| Formula | Space group | Method | Shear modulus [GPa] |
|---|---|---|---|
| HfMnCo<sub>4</sub> | #216 | ML-r²SCAN | 65 |
| Al2NiGe | Fm-3m | ML-r²SCAN | 26.8 |
| CaMgS<sub>2</sub> | #122 | ML-r²SCAN+rVV10 | 9.8 |
| CsAgHfTe<sub>3</sub> | #63 | ML-r²SCAN | 15.7 |
| ZnP4O12 | P21 | ML-r²SCAN+U | 20.8 |
| TaH<sub>2</sub>PO<sub>4</sub> | #2 | ML-r²SCAN | 21.0 |
| Pu7ZrSe14S2O48 | P21/c | ML-r²SCAN+U | 24.8 |
| Hf4Mg2TaC4 | C2/m | ML-r²SCAN | 87 |
| YZr2N2 | Immm | ML-PBEsol | 98 |
| DyNiGa<sub>4</sub> | #63 | ML-r²SCAN | 52 |
| La<sub>7</sub>Te<sub>8</sub> | #225 | ML-r²SCAN+rVV10 | 25.5 |
| K<sub>2</sub>NiMo<sub>2</sub>O<sub>8</sub> | #64 | ML-r²SCAN+U | 21.8 |
| Ag<sub>2</sub>GeS<sub>3</sub> | #58 | ML-r²SCAN+rVV10 | 13.0 |
| Ca2SnSb | Cmcm | ML-r²SCAN+rVV10 | 22.2 |
| Nb5CoPd6Rh5Au | P-1 | ML-r²SCAN | 85 |
| WGeO<sub>4</sub> | #9 | ML-r²SCAN+U | 62 |